Learned estimates of DFT results for real and hypothetical materials (not calculations).

ML-r2SCAN run on ZnInGaS4 (I-4), (101) surface finished: surface energy γ = 0.59 J/m²
ML-r2SCAN+rVV10 run on C2/c Pd5B2(100)/P6_3/mmc cobalt(0001) (remark: this method failed a lab check) finished: work of separation per unit area = 3.55 J/m²
ML-r2SCAN run on amorphous Si-P-B-O (cation ratio Si:P:B = 38:37:25) (remark: a learned potential made the glass) finished: total dielectric constant (electronic + ionic) = 4.19
ML-r2SCAN run on orthorhombic As8In15Sc (Imm2) finished: bulk modulus = 42.9 GPa